Approximate values from a learned model for materials that may not exist.

Within ML-r2SCAN+U and HSE06, monoclinic NiCrO(PO$_{4}$) (C2/c) is found to have an optical permittivity ε$_{opt}$ of 3.74.
trigonal CdI$_{2}$ (cadmium diiodide) (P-3m1) was studied in ML-r2SCAN and r2SCAN+rVV10, where its optical permittivity ε$_{opt}$ equals 4.81.
Within ML-HSE06, CsHf4ON5 (R-3m) is found to have an optical permittivity ε$_{opt}$ of 5.48.
MgZn3Al4B4O16 (Pm) was studied in ML-r2SCAN+U and HSE06, where its optical permittivity ε$_{opt}$ equals 3.02.
triclinic Ce$_{4}$Po$_{4}$Te$_{9}$Se$_{3}$ (P-1) was studied in ML-r2SCANh, where its optical permittivity ε$_{opt}$ equals 13.8.
Within ML-HSE06, orthorhombic K$_{2}$TiO$_{3}$ (potassium metatitanate) (Immm) is found to have an optical permittivity ε$_{opt}$ of 2.91.
Within ML-r2SCAN, tetragonal Ca$_{2}$Cd$_{2}$Te$_{3}$S (P-4m2) is found to have an electronic contribution to the dielectric constant from r2SCAN of 5.26.
Within ML-HSE06, tetragonal Sr$_{2}$GdCa$_{2}$NbO$_{8}$ (I4/mcm) is found to have an optical permittivity ε$_{opt}$ of 3.76.